Estimates from a network trained on simulations for real and hypothetical materials (not calculations)

Y3Ge2 (P4/mbm), Ge/Y site exchange, charge: 0 / ML-r2SCAN meta-GGA / E_f (close antisite pair) 4.7 eV
Ca2SrSc3 (P4/mmm) / ML-r2SCAN meta-GGA / plasma frequency 2.1 eV
melt-quenched amorphous Co58W32B10 / ML-r2SCAN meta-GGA (remark: a learned potential made the glass; the modulus is about 15% above a fully relaxed glass's) / Young's modulus of elasticity 199 GPa
Co2ZnGeS4 (Pmn2_1), (010)-oriented surface / ML-r2SCAN meta-GGA / VBM depth below vacuum 5.3 eV
Ti8FeSi4Ru5Pt3 (I4mm) / ML-PBEsol + SOC / ρ(300 K) 43 micro-ohm cm
Ca2VN3 (Cmce), neutral nitrogen monovacancy, nitrogen chemical potential at its upper limit / ML-r2SCAN meta-GGA / ΔEf 3.3 eV
Zn2GeSiP4 (I-4), Ho on Zn's site, in the growth that favours it most / ML-r2SCAN with HSE06 band edges (remark: further charges may be stable) / formation energy with the Fermi level at midgap 2.3 eV
Ca3Fe2As2P2 (Pmma) / ML-HSE06 hybrid DFT / estimated electronic band gap 0.0 eV